Machine-learning estimates, not calculations

## baddeleyite-type HfO2, Ba–Be complex (Ba_Hf–Be_i)
estimated hybrid DFT (HSE06) results
remark: shallow levels aren't counted
transition level above valence band (0/-2): 4.79 eV

## alpha-BeO, Ga–F complex (Ga_Be–F_i)
ML-estimated hybrid DFT (HSE06) results
remark: shallow levels aren't counted
transition level above valence band (-2/-4): 9.25 eV

## GaN, Y–Li complex (Y_Ga–Li_i)
ML-estimated hybrid DFT (HSE06) results
binding energy (positive if they attract) (Y_Ga(0) + Li_i(+1) → Y_Ga–Li_i(+1)): 0.11 eV

## bixbyite In2O3 (No. 206), Zr hopping between interstitial positions, charge state +2
ML-predicted DFT (r2SCAN) results
migration barrier: 1.87 eV

## AlN, In–Si complex (In_Al–Si_N)
ML-hybrid DFT (HSE06) results
binding energy (positive if they attract) (between neutral defects): 0.23 eV

## fluorite-type CaF2 (No. 225), Sn hopping between interstitial positions, charge state 0
ML-hybrid DFT (HSE06) results
migration barrier: 0.8 eV

## 2H-WSe2, Cl–Zn complex (Cl_Se–Zn_W)
estimated hybrid DFT (HSE06) results
remark: shallow levels aren't counted
transition level below conduction band (-1/-2): 0.65 eV

## MgO (Fm-3m), La migration by the vacancy mechanism, rock-salt, on Mg's site, paired with a vacancy of Mg, charge -1
ML-DFT (r2SCAN) results
migration barrier: 2.87 eV

## AlAs, migration of the Ag_Al–Va_Al pair, charge state -5
ML-estimated DFT (r2SCAN) results
migration barrier: 1.8 eV

## C (Fd-3m), In on C's site next to O on C's site
surrogate hybrid DFT (HSE06) results
remark: shallow levels aren't counted
transition level above valence band (-1/-2): 4.83 eV

## monoclinic ZrO2 (P21/c), Fe on Zr's site next to a vacancy of O
ML-hybrid DFT (HSE06) results
remark: shallow levels aren't counted
transition level above valence band (-1/-2): 4.55 eV

## α-Al2O3 (R-3c), Mg on Al's site next to interstitial Cl
ML-hybrid DFT (HSE06) results
binding energy (positive if they attract) (between neutral defects): 3.46 eV

## InP, Sn–F complex (Sn_In–F_i)
ML-estimated hybrid DFT (HSE06) results
binding energy (positive if they attract) (Fermi level at the valence band's top): -0.24 eV

## InGaZnO4 (No. 10), Ta–W complex (Ta_In–W_In), ordered alloy
surrogate hybrid DFT (HSE06) results
remark: shallow levels aren't counted
transition level above valence band (+5/+4): 1.64 eV

## alpha-quartz SiO2 (No. 154), Lu–Lu complex (Lu_Si–Lu_Si)
ML-hybrid DFT (HSE06) results
binding energy (positive if they attract) (Lu_Si(0) + Lu_Si(0) → Lu_Si–Lu_Si(0)): 1.07 eV

## HfZrO4 (Pc), B on Hf's site next to Ca on Zr's site, an ordered alloy
ML-hybrid DFT (HSE06) results
binding energy (positive if they attract) (B_Hf(0) + Ca_Zr(0) → B_Hf–Ca_Zr(0)): 1.48 eV

## β-Ga2O3 (C2/m), Ge on Ga's site next to Si on O's site
ML-hybrid DFT (HSE06) results
binding energy (positive if they attract) (between neutral defects): 1.61 eV

## 4H-SiC, B–O complex (B_C–O_Si)
estimated hybrid DFT (HSE06) results
binding energy (positive if they attract) (B_C(-1) + O_Si(+1) → B_C–O_Si(0)): 2.23 eV

## rhombohedral LaAlO3 (No. 167), Na–Si complex (Na_La–Si_La)
ML-hybrid DFT (HSE06) results
binding energy (positive if they attract) (Na_La(-2) + Si_La(-1) → Na_La–Si_La(-3)): 0 eV

## ZnO, Ag–P complex (Ag_Zn–P_Zn)
estimated hybrid DFT (HSE06) results
binding energy (positive if they attract) (Ag_Zn(-1) + P_Zn(+1) → Ag_Zn–P_Zn(0)): 0.87 eV

## ZnSe, Ge hopping between interstitial positions, charge state +2
surrogate hybrid DFT (HSE06) results
migration barrier: 0.88 eV

## tetragonal SrTiO3 (I4/mcm), W on Sr's site next to interstitial K
surrogate hybrid DFT (HSE06) results
binding energy (positive if they attract) (W_Sr(+3) + K_i(+1) → W_Sr–K_i(+4)): 0.1 eV

## tetragonal SnO (No. 129), Pt hopping between interstitial positions, charge state +1
ML-predicted DFT (r2SCAN) results
migration barrier: 0.83 eV

## alpha-quartz GeO2, Se–vacancy complex (Se_O–Va_Ge)
ML-estimated hybrid DFT (HSE06) results
binding energy (positive if they attract) (Se_O(0) + v_Ge(-2) → Se_O–v_Ge(-2)): 3.59 eV

## CdTe (F-43m), Au migration by the interstitial mechanism, zinc-blende, charge -1
ML-estimated DFT (r2SCAN) results
migration barrier: 0.74 eV

## h-BN, Cd–Be complex (Cd_B–Be_i)
ML-estimated hybrid DFT (HSE06) results
remark: shallow levels aren't counted
transition level above valence band (+1/-1): 4.59 eV

## ceria (CeO2), Zr–vacancy complex (Zr_Ce–Va_O)
estimated hybrid DFT (HSE06) results
remark: shallow levels aren't counted
transition level above valence band (+2/+1): 2.9 eV

## Si, substitutional P next to a vanadium interstitial
ML-predicted hybrid DFT (HSE06) results
remark: shallow levels aren't counted
transition level above valence band (+2/+1): 0.49 eV

## bixbyite Y2O3, Ca–Ga complex (Ca_Y–Ga_Y)
ML-hybrid DFT (HSE06) results
binding energy (positive if they attract) (Fermi level at mid-gap): 0.16 eV

## GaP, Ag–Te complex (Ag_Ga–Te_P)
ML-predicted hybrid DFT (HSE06) results
binding energy (positive if they attract) (Ag_Ga(-1) + Te_P(+1) → Ag_Ga–Te_P(0)): 0.66 eV

## beta-Si3N4 (P63/m), B on Si's site next to interstitial Na
estimated hybrid DFT (HSE06) results
binding energy (positive if they attract) (between neutral defects): 5.47 eV

## GaSb, Zr hopping between interstitial positions, charge state +2
ML-DFT (r2SCAN) results
migration barrier: 1.52 eV